Estimated by a model fitted to DFT

- α-quartz SiO2, F-Be pair (F_O–Be_i): ML-HSE complex binding energy (F_O^1+ + Be_i^0 ⇌ (F_O–Be_i)^1+, isolated defects minus complex) 3.44 eV
- α-quartz GeO2 (space group P3121, #152), K-Mn pair (K_i–Mn_i): surrogate HSE complex binding energy (K_i^1+ + Mn_i^1+ ⇌ (K_i–Mn_i)^2+, isolated defects minus complex) -0.38 eV
- HfZrO4 (space group Pc), Sb on Zr's site next to Y on Zr's site, an ordered alloy: ML-HSE complex binding energy (Fermi level at the host's own trapped hole's level, isolated defects minus complex) 0.04 eV
- beta-Ga2O3 (space group C2/m), F on O's site next to Zr on Ga's site: ML-predicted HSE complex binding energy (F_O^1+ + Zr_Ga^1+ ⇌ (F_O–Zr_Ga)^2+, isolated defects minus complex) -0.62 eV
- fcc Ag, V_Ag-mediated Cl_Ag diffusion: ML-predicted r²SCAN migration barrier 0.54 eV
- InGaZnO4 (space group P2/m), Na on Ga's site next to interstitial Ga, an ordered alloy: ML-predicted HSE (remark: shallow levels aren't counted) (2+/1+) double donor level above the valence band 0.03 eV
- Al2O3 (space group R-3c), I migration by the interstitial mechanism, corundum, charge +1: surrogate HSE migration barrier 1.61 eV
- tetragonal ZrO2, migration of the Ni interstitial, neutral: surrogate r²SCAN migration barrier 1.33 eV
- zincblende ZnS, Na-Na pair (Na_i–Na_i): ML-estimated HSE complex binding energy (Fermi level in the middle of the gap, isolated defects minus complex) -0.36 eV
- CuAu-I ordered InGaAs2, C-Fe pair (C_In–Fe_i), ordered alloy structure: surrogate HSE complex binding energy (Fermi level at the conduction band minimum, isolated defects minus complex) 0.32 eV
- c-Si, Ag-Co pair (Ag_Si–Co_i): surrogate HSE complex binding energy (Ag_Si^0 + Co_i^1+ ⇌ (Ag_Si–Co_i)^1+, isolated defects minus complex) 0.7 eV
- cubic InP (space group F-43m, #216), vacancy-C pair (V_P–C_i): estimated HSE (remark: shallow levels aren't counted) (1+/0) donor level above the valence band 1 eV
- wurtzite AlN (space group P63mc), C on N's site next to P on Al's site: surrogate HSE complex binding energy (C_N^1- + P_Al^0 ⇌ (C_N–P_Al)^1-, isolated defects minus complex) 1.04 eV
- 3C-SiC, migration of the Mn interstitial, neutral: surrogate r²SCAN migration barrier 2.58 eV
- rutile SnO2 (space group P42/mnm), Mg on Sn's site next to Nb on Sn's site: ML-estimated HSE (remark: shallow levels aren't counted) (0/1−) acceptor level above the valence band 0.82 eV
- 2H-WSe2, Ti-Cl pair (Ti_W–Cl_i): ML-HSE complex binding energy (neutral pair from neutral constituents, isolated defects minus complex) 1.92 eV
- alpha-CaF2, Si-Ni pair (Si_F–Ni_i): estimated HSE (remark: shallow levels aren't counted) (7+/6+) transition level above the valence band 2.53 eV
- orthorhombic YF3, V_F-mediated Br_F diffusion, +1 charge state: ML-estimated r²SCAN migration barrier 1.49 eV
- wurtzite ZnO, Be-Be pair (Be_Zn–Be_i): estimated HSE complex binding energy (Fermi level at the valence band maximum, isolated defects minus complex) 0.38 eV
- tungstenite (WS2) (space group P63/mmc, #194), Se-Fe pair (Se_S–Fe_i): surrogate HSE complex binding energy (Se_S^0 + Fe_i^0 ⇌ (Se_S–Fe_i)^0, isolated defects minus complex) -0.02 eV
- tetragonal SnO, migration of the Be interstitial, +2 charge state: surrogate r²SCAN migration barrier 0.72 eV
- hexagonal La2O3 (space group P-3m1, #164), As-Sc pair (As_O–Sc_La): ML-HSE complex binding energy (As_O^7+ + Sc_La^0 ⇌ (As_O–Sc_La)^7+, isolated defects minus complex) 1.29 eV
- cubic BN (space group F-43m, #216), Nb-Ni pair (Nb_B–Ni_i): ML-predicted HSE (remark: shallow levels aren't counted) (1+/0) donor level above the valence band 3.43 eV
- α-GaN, S-Te pair (S_N–Te_N): ML-HSE complex binding energy (S_N^1+ + Te_N^1+ ⇌ (S_N–Te_N)^2+, isolated defects minus complex) -0.39 eV